(111) KAuHg3 surface [Cmcm]
functional: ML-LDA
work function: 3.61 eV

Al2Cu4Ni3Au9 [R-3m]
functional: ML-r²SCAN
bulk modulus B: 158 GPa